Approximate values from a learned model for possibly hypothetical materials (not calculations)

Task: estimate the ML-DFT (r2SCAN) result for orthorhombic RhGa2RuSc3Ge2 (Amm2, No. 38).
Answer: plasma energy 2.98 eV

Task: estimate the ML-hybrid DFT (HSE06) result for monoclinic V3TaAl2O13 (P2, No. 3).
Answer: ε(0) 13.7

Task: estimate the ML-DFT (r2SCAN) result for tetragonal MoZrO (P4/mmm, No. 123).
Answer: formation energy -1.84 eV atom⁻¹

Task: estimate the ML model of a dielectric-dependent hybrid with spin–orbit coupling result for β-In0.25Ga1.75O3/β-AlGaO3 on β-Al0.75In0.25GaO3(−201) (remark: this method failed a lab check).
Answer: conduction band offset of β-AlGaO3 with respect to β-In0.25Ga1.75O3 0.85 eV

Task: estimate the ML-DFT (r2SCAN) result for the (011) surface of Gd2SiB2O8 (P21/c).
Answer: surface energy γ 1.00 J/m²

Q: What does ML-r2SCAN+rVV10 give for trigonal CaSi4Ge3Se12 (P-31m, No. 162)?
A: The B0 is 28.5 GPa.

Task: estimate the ML-r2SCAN+rVV10 result for monoclinic In6AcNa9Si4S27 (C2, No. 5).
Answer: B0 30.8 GPa

Q: What does ML-DFT (r2SCAN) give for orthorhombic AuAl2Y3 (Cmmm, No. 65)?
A: The plasma energy is 3.25 eV.

Task: estimate the ML-r2SCAN+rVV10 result for Ru(0001) on a Ta-terminated Ta2N(10−11) substrate (remark: this method failed a lab check).
Answer: ideal work of separation 5.32 J/m²

Task: estimate the ML-DFT (r2SCAN) result for monoclinic ZnNdB5O10 (P21/c, No. 14).
Answer: shear modulus μ 83 GPa

Q: What does ML-DFT (r2SCAN) give for monoclinic Ge5Te6 (C2/m, No. 12)?
A: The plasma energy is 3.51 eV.

Q: What does ML-r2SCAN+rVV10 give for triclinic Tl7KSe4 (P-1, No. 2)?
A: The electron band mass is 0.38 m_e.

Q: What does ML-DD-RSH-CAM give for the H interstitial (H_i) in tetragonal ZnF2 (zinc fluoride) (P42/mnm, No. 136) (remark: further charges may be stable)?
A: The (0/+1) donor level above the valence band is 8.13 eV.

Task: estimate the ML model of the study of a defect (r2SCAN, against HSE06's band edges) result for Ni substituting for Si (Ni_Si) in monoclinic Mg2Si2As3P (C2, No. 5) (remark: further charges may be stable).
Answer: mid-gap defect formation energy in the most favourable chemical-potential limit 2.26 eV

Task: estimate the ML-r2SCAN with HSE06 band edges result for Mo substituting for Mg (Mo_Mg) in zinc-blende magnesium sulfide (in the growth that favours it most) (remark: further charges may be stable).
Answer: defect formation energy E^f for a mid-gap Fermi level 2.34 eV

Task: estimate the ML-DFT (r2SCAN) result for monoclinic Cu2Ni6V (C2/m, No. 12).
Answer: B0 213 GPa

Q: What does ML-DFT (r2SCAN) give for a neutral O vacancy (V_O) in trigonal GaYTeO6 (P-31c, No. 163) (O-rich)?
A: The formation enthalpy is 3.36 eV.

Task: estimate the ML-r2SCAN+rVV10 result for the (0001) surface of rhombohedral Sn(SeO3)2 (tin(IV) selenite) (R-3, No. 148).
Answer: IP 6.36 eV

Task: estimate the ML-DFT (r2SCAN) result for monoclinic IrGa2O5 (P21/c, No. 14).
Answer: predicted band gap 0.00 eV

Task: estimate the ML-DFT (r2SCAN) result for the amorphous SiO2/MoTl interface (remark: a learned potential made the glass; this method failed a lab check).
Answer: WF_eff 3.86 eV

Q: What does ML-hybrid DFT (HSE06) give for a neutral S vacancy (V_S) in monoclinic AlAgCa3As2S2 (Cc, No. 9) (S-rich)?
A: The formation enthalpy is 4.36 eV.

Q: What does ML-r2SCAN+rVV10 with HSE06 band edges give for Pm-3m BaNbO3(100) on Fm-3m KH(100) (remark: this method failed a lab check)?
A: The n-type Schottky barrier is 0.66 eV.

Q: What does ML-DFT (r2SCAN) give for trigonal IrCoV6 (P3m1, No. 156)?
A: The plasma energy is 3.30 eV.

Q: What does ML-DFT-PBEsol give for the (110) surface of LaTi2N3 (I4/mmm)?
A: The surface energy γ is 1.18 J/m².

Task: estimate the ML-DFT (r2SCAN) result for the (10-12) surface of hexagonal Ga6Zr2Sc (P6/mmm, No. 191).
Answer: surface energy γ 1.18 J/m²

Task: estimate the ML-DFT (r2SCAN) result for orthorhombic Sn4RuRhPt2 (Amm2, No. 38).
Answer: plasma energy 4.59 eV

Task: estimate the ML-DFT (r2SCAN) result for rhombohedral Mn7Ca3C2 (R-3m, No. 166).
Answer: B0 63 GPa

Q: What does ML-DFT (r2SCAN) give for the (101) surface of Ba2HfOS3 (P2/c)?
A: The IP is 4.87 eV.

Q: What does an ML model of a learned potential give for amorphous S60Ta40 oxynitride with 21% N?
A: The ρ_mass is 4.76 g/cm³.

Task: estimate the ML-DFT (r2SCAN) result for Ru with Nb in solid solution (400 K).
Answer: GB segregation free energy -0.33 eV

Task: estimate the ML-hybrid DFT (HSE06) result for Co substituting for Mg (Co_Mg) in orthorhombic Au2MgSiSe4 (I222, No. 23) (remark: further charges may be stable).
Answer: (-1/0) acceptor level above the valence band 1.53 eV

Task: estimate the ML-r2SCAN+rVV10 result for Fm-3m Ag(111) on Fm-3m Na2Se(111) (remark: this method failed a lab check).
Answer: ideal work of separation 0.49 J/m²